Estimated by a model fitted to DFT

| crystal | method | work of separation [J/m²] |
|---|---|---|
| tetragonal BaTiO3(210) deposited on body-centered cubic Ag3PO4(100) | ML-r²SCAN+rVV10 | 1.38 |